Estimates, from a fitted model

Slide 4: F2 (P63/mmc) at a glance
ML-estimated elastic stiffness c_12: 4.44 GPa
Slide 4: Ga1.92Bi0.08O3 at a glance
ML-estimated elastic stiffness c_12: 138 GPa